Provenance: each value below was estimated by a machine-learned model emulating the named method, and none was calculated or measured. Some random noise has been added.

The ML-HSE data give the attachment energy (one extra neutral interstitial joining a neutral cluster, positive if bound) for a single Ru interstitial trapped by the dopant-decorated vacancy NV in diamond-cubic Ge (Fd-3m) as 3.6 eV.
As for a vacancy whose nearest neighbours include two Te and one Se in Si-I, the total complex binding energy (summed formation energies of the neutral constituents minus that of the neutral cluster) with ML-HSE comes out at 8.3 eV.
What does ML-HSE give for the complex binding energy (neutral pair from neutral constituents, positive if bound) of the Sc–Ba complex (Sc(Ge)–Ba(Ge)) in zincblende SiGe (ordered alloy)? about 1.8 eV.
For the binding energy (positive if they attract) (between neutral defects) of a substitutional Sn impurity complexed with vanadium at an interstitial site in Si, ML-HSE yields 0.1 eV.
The ML-HSE number for the incremental interstitial binding energy of one Mn atom in an interstitial position trapped by the vacancy-dopant cluster Bi3V in α-Ge (remark: all defects neutral) is about 1.2 eV.
The entry for Br on Si's site next to interstitial Al in zinc-blende SiGe (F-43m, an ordered alloy) records the ML-HSE E_bind (neutral pair from neutral constituents, energy released on pairing) as 2.9 eV.
At the ML-HSE level, the sequential binding energy (energy with which the preformed neutral cluster holds one further neutral interstitial) for one Hf atom in an interstitial position bound to a vacancy whose nearest neighbours include one Be in diamond-cubic Ge (Fd-3m) is 3.63 eV.
At the ML-HSE level, the binding energy (positive if they attract) (between neutral defects) for the Cu–Sb complex (Cuᵢ–Sb_Ge) in germanium (Ge) is 0.0 eV.
We consider a pair made of interstitial hafnium and interstitial silver (Hfᵢ–Agᵢ) in Si-I, for which the ML-HSE complex binding energy (positive = bound) for neutral defects is 0.8 eV.
The ML-HSE result for the binding energy (positive if they attract) (between neutral defects) of interstitial Cu next to interstitial Pd in diamond cubic Si (Fd-3m) is 0.6 eV.
For the fluorine–tungsten complex (F_Ge–W_i) in zinc-blende Si0.5Ge0.5 (F-43m, alloy in an ordered configuration), ML-HSE gives the binding energy Eb (neutral defects, energy cost of separating the pair) as 2.3 eV.
The ML-HSE value of the binding energy of the complex for neutral pair from neutral constituents (energy cost of separating the pair) for the (Ru_Ge + N_Ge) complex in zinc-blende Si0.5Ge0.5 (an ordered alloy) is 1.1 eV.
The ML-HSE value of the binding energy (positive if they attract) (between neutral defects) for the Ti_i–Mg_Si complex in diamond cubic silicon (Fd-3m) is about 2.32 eV.
Modelling the Hf interstitial held at a vacancy with three Mg on neighbouring lattice sites in silicon with ML-HSE, one finds that the trapping energy (energy released when the neutral cluster binds one more neutral interstitial) is about 2.0 eV.
The overall binding energy that ML-HSE assigns to a vacancy with one As and three S on neighbouring lattice sites in diamond cubic Si (Fd-3m) (remark: all defects neutral) is 9.8 eV.
Entry for diamond-cubic germanium containing an interstitial Ru atom attached to a vacancy whose nearest neighbours include one Se: ML-HSE neutral-interstitial binding energy = 3.1 eV.
